Crystal & Space group & Theory & Effective mass of electrons [m_e] \\
\hline
CsNb$_{2}$Cr$_{2}$RhO$_{11}$ & P3$_{2}$, trigonal & ML-r²SCAN & 10.0 \\
C$_{14}$Ge$_{30}$Cl$_{4}$O$_{10}$ & P$\bar{6}$2c, hexagonal & ML-r²SCAN+rVV10 & 0.54 \\
Sr$_{2}$P$_{2}$TeO$_{9}$ & P$\bar{1}$, triclinic & ML-r²SCAN & 2.18 \\
CoAs$_{2}$ & Pbca, orthorhombic & ML-r²SCAN & 1.18 \\
CaAl$_{2}$TiO$_{6}$ & C2/c, monoclinic & ML-r²SCAN & 13.4 \\
K$_{3}$NaPa$_{2}$Te$_{6}$ & C2/m, monoclinic & ML-r²SCAN+rVV10 & 19.9 \\
Nd4Ge2O11 & P42/n & ML-r²SCAN & 1.15 \\
Cd8H8Se4S3O21 & Pna21 & ML-r²SCAN & 0.81 \\
Hg$_{2}$GeO$_{4}$ & Pnma, orthorhombic & ML-r²SCAN & 0.29 \\
C4H6ClN3O4 & P21/c & ML-r²SCAN+rVV10 & 6.4 \\
Cs$_{2}$ScSnBO$_{6}$ & R$\bar{3}$m, rhombohedral & ML-r²SCAN+rVV10 & 0.52 \\
Er7ZrMnI13Br2 & R-3 & ML-r²SCAN+rVV10 & 3.3 \\
Na3La2YO6 & C2/c & ML-r²SCAN+rVV10 & 0.73 \\
FeCrTeO$_{6}$ & P4$_{2}$nm, tetragonal & ML-r²SCAN+rVV10 & 4.6 \\
Sr$_{5}$Ca$_{5}$Ti$_{4}$N$_{12}$ & I4/mmm, tetragonal & ML-r²SCAN+rVV10 & 0.53 \\
Pb$_{7}$In$_{16}$HfO$_{40}$ & Fmm2, orthorhombic & ML-r²SCAN & 0.216 \\
Hg$_{3}$RhF$_{6}$ & Fmmm, orthorhombic & ML-r²SCAN & 0.77 \\
Gd$_{3}$YHf$_{3}$O$_{11}$ & Pmc2$_{1}$, orthorhombic & ML-r²SCAN & 3.8 \\
MgAl4Se7 & Pmn21 & ML-r²SCAN & 0.36 \\
PdHfF$_{6}$ & R$\bar{3}$, rhombohedral & ML-r²SCAN+rVV10 & 33 \\
InGa$_{3}$Te$_{4}$ & P2$_{1}$/c, monoclinic & ML-r²SCAN+rVV10 & 0.38 \\
K$_{6}$Mg$_{4}$Fe$_{2}$Se$_{6}$S$_{3}$ & P$\bar{1}$, triclinic & ML-r²SCAN+rVV10 & 15.5 \\
SrCaSi$_{2}$Te$_{6}$ & P2$_{1}$/m, monoclinic & ML-r²SCAN+rVV10 & 0.59 \\
Ba$_{2}$Hf$_{3}$O$_{8}$ & C2/m, monoclinic & ML-r²SCAN & 0.90 \\